# Output of a DFT surrogate for possibly hypothetical materials

[ML-r2SCAN] orthorhombic ScSbO4(130) surface (space group Cmcm), from the bulk band edges: ionisation energy = 7.5 eV
[ML-r2SCAN] 4H-SiC(0001) with a NiB overlayer: interfacial energy = 1.5 J/m2
[ML-r2SCAN+rVV10 with HSE06 band edges] monolayer MoSSe (Se side down) on a ZrSiTe electrode (remark: this method failed a lab check): n-type Schottky barrier = 1.3 eV
[ML-r2SCAN+rVV10] Y3Pd3Sb4 (space group I-43d), temperature: 300: directionally averaged lattice thermal conductivity κl at 300 K for a monoisotopic composition (Peierls–Boltzmann equation, r2SCAN) = 1.7 W m-1 K-1